Estimates for ideal, clean interfaces

ML-r2SCAN+rVV10 gives hexagonal CdSe (11-20) on top of rhombohedral BaGeF<sub>6</sub> (10-10) a work of separation of 0.31 J/m².
ML-r2SCAN+rVV10 gives cubic Ta<sub>3</sub>Al<sub>2</sub>C (100) on top of B2 HoRh (100) a work of separation of 4.82 J/m².
ML-r2SCAN+rVV10 predicts that trigonal Co<sub>2</sub>AlSi<sub>2</sub> (0001) on top of hexagonal LaBr<sub>3</sub> (10-10) (remark: this method failed a lab check: work of separation) has a work of separation of 0.26 J/m².
ML-r2SCAN+rVV10 gives β-Mo<sub>2</sub>N (001) on top of hexagonal Re (0001) a work of separation of 4.23 J/m².
ML-r2SCAN+rVV10 predicts that P6422 TaSi2(0001) on I4/mmm Ca4As2O(101) (remark: this method failed a lab check: work of separation) has a work of separation of 1.62 J/m².
ML-r2SCAN+rVV10 predicts that orthorhombic HfSi (110) on top of CrB-type NiB (010) has a work of separation of 2.54 J/m².
ML-r2SCAN+rVV10 predicts that hexagonal BaAg<sub>5</sub> (0001) on top of chalcopyrite MgGeP<sub>2</sub> (100) (remark: this method failed a lab check: work of separation) has a work of separation of 1.62 J/m².
ML-r2SCAN+rVV10 gives hexagonal NiSb (10-11) on top of fluorite-type HgF<sub>2</sub> (111) (remark: this method failed a lab check: work of separation) a work of separation of 1.63 J/m².